Estimates for ideal, clean interfaces

P63/mmc Cr2AlC(0001) on Pm-3m TbHg(100) by surrogate r2SCAN+rVV10 -> W_sep 3.6 J/m²
rutile-type ZnF2(110) with a Mo(110) overlayer by surrogate r2SCAN+rVV10 (remark: this method failed a lab check: a work of adhesion's change between two substrates) -> W_sep 1 J/m²
film of ZrGeO4(112) on Sc2Si2O7(110) by surrogate r2SCAN+rVV10 -> W_sep 1.5 J/m²
rock salt-type NaCl(110) with an Al3Sc(111) overlayer by surrogate r2SCAN+rVV10 (remark: this method failed a lab check: a work of adhesion's change between two substrates) -> W_sep 0.4 J/m²
film of VB2(10-11) on TiB(101) by surrogate r2SCAN+rVV10 -> W_sep 5.4 J/m²
film of Be(10-11) on PrPt2(111) by surrogate r2SCAN+rVV10 -> W_sep 3.1 J/m²
P21/m Ir4Si5(001) on Pbam PbZrO3(011) by surrogate r2SCAN+rVV10 (remark: this method failed a lab check: work of separation) -> W_sep 2.3 J/m²
film of Hf2Ge(112) on cubic HfO2(111) by surrogate r2SCAN+rVV10 (remark: this method failed a lab check: work of separation) -> W_sep 1.7 J/m²
film of Pb(111) on Co2Al9(101) by surrogate r2SCAN+rVV10 -> W_sep 1.8 J/m²
film of LuIr2(110) on Ti2AlC(0001) by surrogate r2SCAN+rVV10 -> W_sep 5 J/m²
P63/mmc Ti2AlC(0001) on R-3m PtCoO2(0001) by surrogate r2SCAN+rVV10 -> W_sep 7.3 J/m²
film of Ir2Si(100) on Pb(100) by surrogate r2SCAN+rVV10 -> W_sep 2.6 J/m²
P63/mmc ZrNi3(10-10) on R-3m MgCN2(01-12) by surrogate r2SCAN+rVV10 (remark: this method failed a lab check: work of separation) -> W_sep 1.2 J/m²
film of Cu3Au(110) on polar orthorhombic ZrO2(210) by surrogate r2SCAN+rVV10 (remark: this method failed a lab check: work of separation) -> W_sep 1.3 J/m²
Pnma SrTa2O6(100) on Pnma Sb2S3(100) by surrogate r2SCAN+rVV10 -> W_sep 0.6 J/m²
film of BeSe(100) on ScAlN2(010) [wurtzite (10-10)] by surrogate r2SCAN+rVV10 -> W_sep 2.6 J/m²
Fddd TiSi2(111) on Pm-3m YAg(100) by surrogate r2SCAN+rVV10 -> W_sep 3 J/m²
film of TaAs(001) on cubic CdSe(100) by surrogate r2SCAN+rVV10 (remark: this method failed a lab check: work of separation) -> W_sep 2.3 J/m²
V(110) on B-ended HfB2(0001) (aluminium diboride structure) by surrogate r2SCAN+rVV10 (remark: this method has passed no lab check, and failed one on pairs that react) -> W_sep 6.7 J/m²
V(110) on Co-ended CoSi(111) (FeSi structure) by surrogate r2SCAN+rVV10 (remark: this method has passed no lab check, and failed one on pairs that react) -> W_sep 4.7 J/m²
Pnma IrSi(101) on I-42d CuInS2(103) by surrogate r2SCAN+rVV10 (remark: this method failed a lab check: work of separation) -> W_sep 1.8 J/m²
P63/mmc Hf(10-11) on P21/c Ba2Bi2O5(10-1) by surrogate r2SCAN+rVV10 (remark: this method failed a lab check: work of separation) -> W_sep 2.9 J/m²
film of Pd(111) on TiAlN2(001) [rock salt (100)] by surrogate r2SCAN+rVV10 -> W_sep 3.5 J/m²
film of Ba2MgWO6(111) on SrCO3(001) by surrogate r2SCAN+rVV10 -> W_sep 1.6 J/m²
Im-3m Ir3Ge7(100) on C2/m CuAl(001) by surrogate r2SCAN+rVV10 -> W_sep 2.8 J/m²
film of LiBr(100) on NaCl(100) by surrogate r2SCAN+rVV10 -> W_sep 0.5 J/m²
film of ScSb(100) on Mg3NF3(100) by surrogate r2SCAN+rVV10 (remark: this method failed a lab check: work of separation) -> W_sep 1.5 J/m²
film of CuAl2(110) on Co2Si(101) by surrogate r2SCAN+rVV10 -> W_sep 4.2 J/m²
Pnma IrSi(101) on P63/mmc La(0001) by surrogate r2SCAN+rVV10 -> W_sep 3.2 J/m²
film of Ni3P(101) on Bi2Te2S(0001) by surrogate r2SCAN+rVV10 (remark: this method failed a lab check: work of separation) -> W_sep 1 J/m²
film of YbSi2(11-20) on PtSi(011) by surrogate r2SCAN+rVV10 -> W_sep 1.9 J/m²
film of V3Sn(100) on Cs2S3(010) by surrogate r2SCAN+rVV10 (remark: this method failed a lab check: work of separation) -> W_sep 2 J/m²